Task: estimate the ML-DFT (r2SCAN) result for a tetragonal Ni₃CuZn₄(116) slab (I4/mmm).
Answer: surface formation energy 1.6 J/m^2

Q: What does ML-r²SCAN+rVV10 give for Cu(001) deposited on Ti-terminated 211 MAX-type Ti₂GaC(0001) (remark: this method failed a lab check)?
A: The work of separation W_sep is 4.3 J/m^2.

Q: What does an ML model of the study of adsorption in HSE06 (starting from r²SCAN's structures) give for a trigonal CuNb₉C₆S₆(0001) slab (P3̄1m)?
A: The ΔE_O* (HSE06) is 2.2 eV.

Task: estimate the ML-DFT (r2SCAN) result for an orthorhombic NaCo₂GeN(110) slab (Cmcm).
Answer: surface formation energy 1.1 J/m^2

Q: What does ML-DFT (r2SCAN) give for InP(100) contacted by Ti₂Pd₃?
A: The interface energy per unit area is 0.0 J/m^2.

Q: What does ML-r²SCAN with hybrid band edges give for a GaP channel with an Er₀.₅Dy₀.₅O₁.₂₇Ga₀.₃₂ dielectric (remark: a learned potential made the glass; this method failed a lab check; 4f levels left out)?
A: The conduction band offset (Er₀.₅Dy₀.₅O₁.₂₇Ga₀.₃₂ relative to GaP) is 0.9 eV.

Task: estimate the ML-DFT (r2SCAN) result for IrTe8I5 (P-1).
Answer: electronic dielectric permittivity εel (r2SCAN meta-GGA) 11

Q: What does an ML model of a dielectric-dependent hybrid+SOC give for the BiAl₀.₅Sc₀.₅O₃/NaTa₀.₇₅Nb₀.₂₅O₃ interface, (001) orientation, at the in-plane lattice constant of SrTiO₃ (remark: this method failed a lab check)?
A: The conduction band offset of NaTa₀.₇₅Nb₀.₂₅O₃ with respect to BiAl₀.₅Sc₀.₅O₃ is -0.1 eV.

Q: What does ML-DFT (r2SCAN) give for orthorhombic SrMg₂WN₄ (Pmn2₁) (temperature: 300 K)?
A: The isotope-pure lattice thermal conductivity (LTC) is 10 W/(m K).

Q: What does ML-HSE06 on a learned potential's paths give for Ti interstitial migration in orthorhombic K₂TiPoS₂ (Cmcm) (ion charge: 1, path: the easiest)?
A: The migration barrier Em is 0.8 eV.

Q: What does ML-DFT (r2SCAN) give for amorphous Mg58Al34Sc8 oxide (remark: a learned potential made the glass)?
A: The estimated band gap (tail states included) is 3.7 eV.

Task: estimate the ML-r²SCAN with HSE06 band edges result for H at an interstitial site (Hᵢ) in tetragonal Li₂CN₂ (I4/mmm) (remark: further charges may be stable).
Answer: donor level (+/0) above Ev 2.6 eV

Q: What does ML-DFT (r2SCAN) give for monoclinic Zn₂V₂O₇ (P2₁/c)?
A: The high-frequency dielectric constant is 4.4.

Task: estimate the ML-r²SCAN+rVV10 result for Si14H16Ni2S4 (C2/c).
Answer: effective mass (holes) 1.9 m0

Q: What does ML-HSE06+SOC give for the CdSe/ZnSeTe (Te fraction 0.5) interface, (110) orientation, at the in-plane lattice constant of ZnTe (remark: this method failed a lab check)?
A: The valence band offset of CdSe with respect to ZnSe₀.₅Te₀.₅ is -0.5 eV.

Q: What does ML-r²SCAN with HSE06 band edges give for S vacancy in Pb4SeS3 (R-3m) (in the growth that favours it most) (remark: further charges may be stable)?
A: The energy of defect formation with the Fermi level at the gap centre is 0.7 eV.

Task: estimate the ML-r²SCAN+rVV10 result for monoclinic K₃LaY₂Se₆ (C2/m).
Answer: average electron effective mass 0.6 m0

Task: estimate the ML-DFT (r2SCAN) result for InP(100) contacted by ScCo.
Answer: interface energy per unit area -0.6 J/m^2

Q: What does ML-hybrid DFT (HSE06) give for orthorhombic SiSeO (Ima2)?
A: The high-frequency dielectric constant is 3.4.

Q: What does ML-DFT (r2SCAN) give for the (001) surface of NbPt (Pmma)?
A: The surface formation energy is 2.1 J/m^2.

Task: estimate the ML-DFT (r2SCAN) result for amorphous In61P20Sn19 oxide (remark: a learned potential made the glass).
Answer: static k value 13

Q: What does ML-r²SCAN+rVV10 give for a tetragonal Cs₂CuH₂(110) slab (I4/mmm)?
A: The surface formation energy is 0.2 J/m^2.

Q: What does ML-r²SCAN+rVV10 with HSE06 band edges give for a Te-site vacancy (V_Te) in monoclinic BaHgTe₂ (P2₁/c) (remark: further charges may be stable)?
A: The donor level (+/0) above Ev is 0.5 eV.

Task: estimate the ML-r²SCAN+rVV10 result for orthorhombic La₂TiN₃H (Immm).
Answer: bulk elastic modulus 150 GPa